Estimates for ideal, clean interfaces

ML-r2SCAN+rVV10 gives I-42d ZnSiAs2(110) on F-43m ScAuSn(110) a work of separation of 1.5 J m⁻².
ML-r2SCAN+rVV10 predicts that orthorhombic GeF₂(011) deposited on double perovskite Ca₃WO₆(001) has a work of separation of 1.5 J m⁻².
ML-r2SCAN+rVV10 gives orthorhombic PtGe(001) deposited on trigonal Ag₂F(101̄0) a work of separation of 1.8 J m⁻².
ML-r2SCAN+rVV10 predicts that hcp Lu(0001) deposited on cubic V₃Ge(111) has a work of separation of 3.7 J m⁻².
ML-r2SCAN+rVV10 gives cubic LaS(100) deposited on tetragonal Ag₂BaGeS₄(110) (remark: this method failed a lab check: work of separation) a work of separation of 1 J m⁻².
ML-r2SCAN+rVV10 predicts that orthorhombic Ta₅B₆(010) deposited on tetragonal TiAlN₂(001) [rock salt (100)] has a work of separation of 3.4 J m⁻².
ML-r2SCAN+rVV10 gives tetragonal HfH₂(112) deposited on cubic BaZrO₃(100) (remark: this method failed a lab check: work of separation) a work of separation of 1.7 J m⁻².
ML-r2SCAN+rVV10 predicts that bcc Na(110) deposited on C15 YRh₂(100) has a work of separation of 1.4 J m⁻².
ML-r2SCAN+rVV10 predicts that CrB-type TaB(001) deposited on δ-NbN(100) has a work of separation of 3.8 J m⁻².
ML-r2SCAN+rVV10 predicts that rhombohedral Ni₃S₂(101̄1) deposited on hexagonal CdS(101̄0) (remark: this method failed a lab check: work of separation) has a work of separation of 0.9 J m⁻².
ML-r2SCAN+rVV10 gives D03 Fe₃Si(100) deposited on tetragonal ZnGeAs₂(100) (remark: this method failed a lab check: work of separation) a work of separation of 2.8 J m⁻².
ML-r2SCAN+rVV10 predicts that Pm-3m TiTc(100) on P-31m PbSb2O6(11-20) (remark: this method failed a lab check: work of separation) has a work of separation of 3.6 J m⁻².
ML-r2SCAN+rVV10 predicts that tetragonal InGaAs₂(001) [zincblende (100)] deposited on cubic GaAs(100) has a work of separation of 2 J m⁻².
ML-r2SCAN+rVV10 gives hexagonal Co(101̄0) deposited on cubic ZrRh₃(111) a work of separation of 4.2 J m⁻².
ML-r2SCAN+rVV10 gives hexagonal CdS(112̄0) deposited on orthorhombic Si₂CN₄(100) a work of separation of 0.7 J m⁻².
ML-r2SCAN+rVV10 gives P6/mmm LaCu2(10-11) on Pm-3m TiRe(110) a work of separation of 3.2 J m⁻².
ML-r2SCAN+rVV10 gives cubic NbO(100) deposited on rock-salt TbTe(100) a work of separation of 2.3 J m⁻².
ML-r2SCAN+rVV10 predicts that bcc W(110) deposited on bcc Ta(100) has a work of separation of 5.1 J m⁻².
ML-r2SCAN+rVV10 gives cubic MgRh₂O₄(110) deposited on cubic ScNiSb(110) a work of separation of 2.8 J m⁻².
ML-r2SCAN+rVV10 predicts that orthorhombic V₂B₃(010) deposited on tetragonal Nb₄N₅(001) has a work of separation of 5.7 J m⁻².
ML-r2SCAN+rVV10 predicts that tetragonal Pt₃Ge(211) deposited on orthorhombic BaGeO₃(001) (remark: this method failed a lab check: work of separation) has a work of separation of 1.1 J m⁻².
ML-r2SCAN+rVV10 gives the interface between Ti(0001) and TiN(001) (remark: this method has passed no lab check, and failed one on pairs that react) a work of separation of 3.2 J m⁻².
ML-r2SCAN+rVV10 predicts that cubic ScAl₃(110) deposited on rocksaline MgMoN₂(101̄2) (remark: this method failed a lab check: work of separation) has a work of separation of 3.2 J m⁻².
ML-r2SCAN+rVV10 gives rhombohedral KPrS₂(0001) deposited on tetragonal CuInSe₂(110) a work of separation of 0.4 J m⁻².
ML-r2SCAN+rVV10 predicts that WC-type ZrTe(101̄1) deposited on tetragonal Nb₅Ge₃(101) has a work of separation of 3.3 J m⁻².
ML-r2SCAN+rVV10 gives rock-salt HoS(100) deposited on orthorhombic Bi₂S₃(100) (remark: this method failed a lab check: work of separation) a work of separation of 1.1 J m⁻².
ML-r2SCAN+rVV10 gives I4/mmm In(110) on P3121 GaPO4(10-12) (remark: this method failed a lab check: work of separation) a work of separation of 1.2 J m⁻².
ML-r2SCAN+rVV10 gives WC-type ZrTe(101̄1) deposited on antiperovskite Sr₃BiN(110) (remark: this method failed a lab check: work of separation) a work of separation of 0.9 J m⁻².
ML-r2SCAN+rVV10 predicts that hcp Os(0001) deposited on rhombohedral Sr₂NI(0001) (remark: this method failed a lab check: work of separation) has a work of separation of 0.4 J m⁻².
ML-r2SCAN+rVV10 predicts that hexagonal Ti(0001) deposited on orthorhombic K₂PtS₂(001) (remark: this method failed a lab check: work of separation) has a work of separation of 0.4 J m⁻².
ML-r2SCAN+rVV10 predicts that cubic MgPd(100) deposited on cubic Cs₂PbCl₆(110) (remark: this method failed a lab check: work of separation) has a work of separation of 2 J m⁻².
ML-r2SCAN+rVV10 gives L12 NbIr₃(100) deposited on rhombohedral LiPb(101̄1) a work of separation of 3 J m⁻².